Estimates for ideal, clean interfaces

cubic PbTiO$_{3}$(100)/KZnF$_{3}$(110) was studied in ML-estimated r2SCAN+rVV10, where its W$_{sep}$ equals 1.17 J m-2.
Pd$_{3}$S(001)/ZrW$_{2}$(100) was studied in ML-estimated r2SCAN+rVV10, where its W$_{sep}$ equals 4.67 J m-2.
Within ML-estimated r2SCAN+rVV10, YRh$_{2}$(111)/Te$_{2}$O$_{5}$(100) (remark: this method failed a lab check: work of separation) is found to have a W$_{sep}$ of 4.49 J m-2.
Within ML-estimated r2SCAN+rVV10, I4/mcm W5Si3(101) on P21/m MoTe2(001) is found to have a W$_{sep}$ of 1.38 J m-2.
Within ML-estimated r2SCAN+rVV10, Ni(111)/RuGa$_{2}$(010) (remark: this method failed a lab check: work of separation) is found to have a W$_{sep}$ of 3.54 J m-2.
ScPdSb(100)/BaSnO$_{3}$(100) was studied in ML-estimated r2SCAN+rVV10, where its W$_{sep}$ equals 1.72 J m-2.
Within ML-estimated r2SCAN+rVV10, Ti$_{3}$AlC(100)/Ni$_{2}$B(110) is found to have a W$_{sep}$ of 4.15 J m-2.
TiN(001) on Sr-ended SrHfO3(101) (orthorhombic perovskite structure) was studied in ML-estimated r2SCAN+rVV10 (remark: this method failed a lab check: a work of adhesion's change between two substrates), where its W$_{sep}$ equals 1.05 J m-2.
I4/mcm Ta5Ge3(110) on R-3c Ga2O3(01-12) was studied in ML-estimated r2SCAN+rVV10 (remark: this method failed a lab check: work of separation), where its W$_{sep}$ equals 2.75 J m-2.
Within ML-estimated r2SCAN+rVV10, InP(100)/ThS$_{2}$(100) is found to have a W$_{sep}$ of 1.24 J m-2.
Re(0001)/TaSi$_{2}$(0001) was studied in ML-estimated r2SCAN+rVV10 (remark: this method has passed no lab check, and failed one on pairs that react), where its W$_{sep}$ equals 4.68 J m-2.
P63/mmc LaSeF(0001) on I4/mmm Ba2PbO4(112) was studied in ML-estimated r2SCAN+rVV10, where its W$_{sep}$ equals 1.67 J m-2.
Within ML-estimated r2SCAN+rVV10, InBi(102)/CuBSe$_{2}$(110) (remark: this method failed a lab check: work of separation) is found to have a W$_{sep}$ of 0.43 J m-2.
Within ML-estimated r2SCAN+rVV10, YbIn(100)/FeNi(101) is found to have a W$_{sep}$ of 2.63 J m-2.
Fm-3m LaN(100) on Pnma InSbS3(001) was studied in ML-estimated r2SCAN+rVV10, where its W$_{sep}$ equals 0.71 J m-2.
TaP(101)/WC(10$\bar{1}$0) was studied in ML-estimated r2SCAN+rVV10, where its W$_{sep}$ equals 3.32 J m-2.